Surrogate-model predictions

crystal & method & work of separation [J/m²] \\
\hline
Pm-3m ThRh3(110) on R-3m Bi(0001) & surrogate r²SCAN+rVV10 & 2.7 \\